Output of a DFT surrogate for materials that may not exist (not first-principles results)

[ML-DD-RSH-CAM] GaCr7O12 (R-3), Mg on Ga's site (remark: further charges may be stable): trap level Et − Ev (0/−1) = 1.32 eV
[ML-HSE] SrAs2Ir2Se3 (P-1), Ir vacancy (V_Ir) (remark: further charges may be stable): trap level Et − Ev (0/−1) = 0.58 eV
[ML-HSE] M-fergusonite TmNbO4, Tm vacancy (V_Tm) (remark: further charges may be stable; 4f levels left out): trap level Et − Ev (0/−1) = 1.36 eV
[ML-DD-RSH-CAM] La2SnS5 (Pbam), Sb at the Sn position (Sb_Sn) (remark: further charges may be stable): trap level Et − Ev (0/−1) = 0.54 eV
[ML-HSE] Bi2Te2Se (R-3m), N at the Te position (N_Te) (remark: further charges may be stable): trap level Et − Ev (0/−1) = 0.00 eV
[ML-HSE] Cd3Te2Se (Cc), N on Te's site (remark: further charges may be stable): trap level Et − Ev (0/−1) = 0.03 eV
[ML-HSE] HfNF (C2221), Hf-on-F antisite (Hf_F) (remark: further charges may be stable): trap level Et − Ev (0/−1) = 2.66 eV
[ML-HSE] NaTaWO6 (Imma), In at the Ta position (In_Ta) (remark: further charges may be stable): trap level Et − Ev (0/−1) = 0.82 eV
[ML-HSE] GeHfS4 (I-4), S vacancy (V_S) (remark: further charges may be stable): trap level Et − Ev (0/−1) = 2.41 eV
[ML-DD-RSH-CAM] Y2(SO4)3 (R-3c), Cl at the O position (Cl_O) (remark: further charges may be stable): trap level Et − Ev (0/−1) = 6.20 eV
[ML-r2SCAN+rVV10 with HSE06 band edges] MgCd2ZnTe4 (I-4), Li on Zn's site (remark: further charges may be stable): trap level Et − Ev (0/−1) = 0.10 eV
[ML-HSE] Zr3GeO8 (I-42m), Ti at the Zr position (Ti_Zr) (remark: further charges may be stable): trap level Et − Ev (0/−1) = 4.05 eV
[ML-r2SCAN with HSE06 band edges] HgCd4Te5 (I-4), interstitial Cd (remark: further charges may be stable): trap level Et − Ev (0/−1) = 1.52 eV
[ML-r2SCAN+rVV10 with HSE06 band edges] GeS2 (P21/c), As on Ge's site (remark: further charges may be stable): trap level Et − Ev (0/−1) = 2.14 eV
[ML-HSE] Ca2Nb2O7 (C2/m), Nb-on-Ca antisite (Nb_Ca) (remark: further charges may be stable): trap level Et − Ev (0/−1) = 4.96 eV
[ML-r2SCAN+rVV10 with HSE06 band edges] Cu3VTe4 (P-43m), Ni at the vanadium position (Ni_V) (remark: further charges may be stable): trap level Et − Ev (0/−1) = 0.53 eV
[ML-r2SCAN with HSE06 band edges] Ca3SiO (Imma), C at the Si position (C_Si) (remark: further charges may be stable): trap level Et − Ev (0/−1) = 0.46 eV
[ML-r2SCAN with HSE06 band edges] YCuO2 (R-3m), Mg on Y's site (remark: further charges may be stable): trap level Et − Ev (0/−1) = 0.66 eV
[ML-HSE] BrS2Se (Pbca), Sb at the Se position (Sb_Se) (remark: further charges may be stable): trap level Et − Ev (0/−1) = 1.07 eV
[ML-DD-RSH-CAM] α-Bi2Ti4O11, H in an interstitial position (H_i) (remark: further charges may be stable): trap level Et − Ev (0/−1) = 4.19 eV
[ML-DD-RSH-CAM] Ba2CaC6O6N6 (R-3), N vacancy (V_N) (remark: further charges may be stable): trap level Et − Ev (0/−1) = 5.31 eV
[ML-HSE] Ba3Sb2S7 (C2/c), N at the S position (N_S) (remark: further charges may be stable): trap level Et − Ev (0/−1) = 1.76 eV
[ML-DD-RSH-CAM] SbO(AsO4) (P212121), C at the Sb position (C_Sb) (remark: further charges may be stable): trap level Et − Ev (0/−1) = 3.56 eV
[ML-r2SCAN+rVV10 with HSE06 band edges] Sc2S3 (R-3m), Co at the Sc position (Co_Sc) (remark: further charges may be stable): trap level Et − Ev (0/−1) = 1.08 eV